1. K1 La1 Mo3 N6 Th1 [Cm, no. 8], nitrogen vacancy hopping, path: the easiest: ML-r²SCAN on a learned potential's paths migration barrier 1.81 eV
2. Cu1 Mo1 Pt4 [C2/m, no. 12], copper vacancy hopping, path: the easiest: ML-r²SCAN on a learned potential's paths migration barrier 1.35 eV